Rough figures, taken from calculations and perturbed at random

| Formula | Symmetry | Case | Method | Remark | Result |
|---|---|---|---|---|---|
| wurtzite GaN | P63mc | vacancy of Ga next to interstitial F | approximate DFT-HSE06 | v_Ga–F_i(-4) may not be converged; v_Ga–F_i can rearrange into a lower defect | transition level above valence band (-2/-4) 3.27 eV |
| hafnium dioxide | Pca21 | pair made of a Sr atom occupying a Hf lattice site and a Sr atom occupying a Hf lattice site (Sr_Hf–Sr_Hf) | approximate DFT-HSE06 | - | transition level below conduction band (-1/-2) 4.99 eV |
| alpha-aluminium oxide | - | pair made of a Zn atom occupying an Al lattice site and an O monovacancy (Zn_Al–V_O) | approximate DFT-HSE06 | - | binding energy (positive if they attract) (Zn_Al(0) + v_O(+2) → Zn_Al–v_O(+2)) 0.81 eV |
| beta-gallia | C2/m | pair made of a Be atom occupying a Ga lattice site and a C atom occupying an O lattice site (Be_Ga–C_O) | approximate DFT-HSE06 | - | transition level below conduction band (-1/-2) 0.25 eV |
| hafnium zirconate | Pc | pair made of a F atom occupying an O lattice site and a Zr monovacancy (F_O–V_Zr), an ordered alloy | approximate DFT-HSE06 | F_O–v_Zr can rearrange into a lower defect; v_Zr can rearrange into a lower defect | binding energy (positive if they attract) (F_O(+1) + v_Zr(-2) → F_O–v_Zr(-1)) 1.38 eV |
| 4H-SiC | P63mc | N on C's site next to a vacancy of Si | approximate DFT-HSE06 | N_C–v_Si can rearrange into a lower defect | transition level below conduction band (-1/-2) 0.65 eV |
| elemental silicon | - | pair made of substitutional Al and the Ni interstitial (Al_Si–Ni_i) | approximate DFT-HSE06 | - | transition level above valence band (0/-1) 1.02 eV |
| monoclinic zirconium oxide | - | pair made of a Mg atom occupying a Zr lattice site and the H interstitial (Mg_Zr–H_i) | approximate DFT-HSE06 | - | transition level above valence band (-1/-3) 3.99 eV |